At the ML-r2SCAN+rVV10 with HSE06 band edges level, P-6m2 WN(10-10) on Fd-3m Mg2GeO4(110) (remark: this method failed a lab check) shows an electron barrier height of 1.33 eV.
According to ML-r2SCAN+rVV10 with HSE06 band edges, an orthorhombic BaAg2 (112)/monoclinic lanthanum oxyorthosilicate (100) Schottky contact (remark: this method failed a lab check) has an electron barrier height of 1.73 eV.
According to ML-r2SCAN+rVV10 with HSE06 band edges, a tetragonal trinickel phosphide (101)/trigonal lanthanum oxysulfide (0001) Schottky contact, fit 2 (remark: this method failed a lab check) has an electron barrier height of 1.70 eV.
At the ML-r2SCAN+rVV10 with HSE06 band edges level, a CsCl-type HoMg (100)/tetragonal silver gallium selenide (110) Schottky contact (remark: this method failed a lab check; 4f levels left out) shows an electron barrier height of 0.06 eV.
At the ML-r2SCAN+rVV10 with HSE06 band edges level, a cubic titanium nitride (100)/cubic magnesium sulfide (100) Schottky contact (remark: this method failed a lab check) shows an electron barrier height of 0.90 eV.
At the ML-r2SCAN+rVV10 with HSE06 band edges level, P-3m1 Ta2C(0001) on Pnma SrY2O4(001) (remark: this method failed a lab check) shows an electron barrier height of 1.16 eV.
According to ML-r2SCAN+rVV10 with HSE06 band edges, Fm-3m ErSb(100) on Cmc21 BaMgF4(010) (remark: this method failed a lab check; 4f levels left out) has an electron barrier height of 2.09 eV.
At the ML-r2SCAN+rVV10 with HSE06 band edges level, a trigonal Ti3O (10-10)/cubic beryllium sulfide (110) Schottky contact (remark: this method failed a lab check) shows an electron barrier height of 1.17 eV.
At the ML-r2SCAN+rVV10 with HSE06 band edges level, P21/m MoTe2(001) on P-4m2 InGaP2(001) [zincblende (100)] (remark: this method failed a lab check) shows an electron barrier height of 1.62 eV.
At the ML-r2SCAN+rVV10 with HSE06 band edges level, an orthorhombic copper germanide (100)/tetragonal K2HgO2 (110) Schottky contact (remark: this method failed a lab check) shows an electron barrier height of 0.67 eV.
At the ML-r2SCAN+rVV10 with HSE06 band edges level, a 3C-Ag (110)/cubic barium oxide (100) Schottky contact (remark: this method failed a lab check) shows an electron barrier height of 1.15 eV.
According to ML-r2SCAN+rVV10 with HSE06 band edges, a cubic ZrRu (111)/cubic silver oxide (100) Schottky contact (remark: this method failed a lab check) has an electron barrier height of -0.12 eV.
At the ML-r2SCAN+rVV10 with HSE06 band edges level, a monoclinic titanium monoxide (20-1)/monoclinic titanium trisulfide (001) Schottky contact (remark: this method failed a lab check) shows an electron barrier height of 0.16 eV.
According to ML-r2SCAN+rVV10 with HSE06 band edges, a cubic Ni3Ge (110)/monoclinic AlGa3N4 (010) [wurtzite (11-20)] Schottky contact (remark: this method failed a lab check) has an electron barrier height of 1.70 eV.
According to ML-r2SCAN+rVV10 with HSE06 band edges, a hexagonal tungsten mononitride (10-12)/orthorhombic silver sulfate (111) Schottky contact, fit 4 (remark: this method failed a lab check) has an electron barrier height of 0.80 eV.
According to ML-r2SCAN+rVV10 with HSE06 band edges, a hexagonal rhenium (10-11)/triclinic magnesium pyrovanadate (001) Schottky contact (remark: this method failed a lab check) has an electron barrier height of 0.49 eV.
According to ML-r2SCAN+rVV10 with HSE06 band edges, P6422 TaSi2(10-10) on F-43m ThPdSb(100) (remark: this method failed a lab check) has an electron barrier height of 0.30 eV.
At the ML-r2SCAN+rVV10 with HSE06 band edges level, a cubic HfRu (110)/cubic indium phosphide (110) Schottky contact (remark: this method failed a lab check) shows an electron barrier height of 0.10 eV.
At the ML-r2SCAN+rVV10 with HSE06 band edges level, a monoclinic molybdenum dioxide (010)/cubic indium phosphide (110) Schottky contact (remark: this method failed a lab check) shows an electron barrier height of 0.45 eV.
At the ML-r2SCAN+rVV10 with HSE06 band edges level, a B1 holmium monosulfide (100)/cubic rubidium manganese fluoride (110) Schottky contact (remark: this method failed a lab check; 4f levels left out) shows an electron barrier height of 1.50 eV.
At the ML-r2SCAN+rVV10 with HSE06 band edges level, an orthorhombic dinickel silicide (101)/trigonal lanthanum oxide (0001) Schottky contact (remark: this method failed a lab check) shows an electron barrier height of 2.11 eV.
At the ML-r2SCAN+rVV10 with HSE06 band edges level, a D8m pentatungsten trisilicide (100)/orthorhombic K2PtS2 (011) Schottky contact (remark: this method failed a lab check) shows an electron barrier height of 0.68 eV.
According to ML-r2SCAN+rVV10 with HSE06 band edges, a CsCl-type HoRh (110)/cubic calcium oxide (100) Schottky contact (remark: this method failed a lab check; 4f levels left out) has an electron barrier height of 1.42 eV.
At the ML-r2SCAN+rVV10 with HSE06 band edges level, a tetragonal TiGa3 (101)/cubic indium antimonide (110) Schottky contact (remark: this method failed a lab check) shows an electron barrier height of -0.21 eV.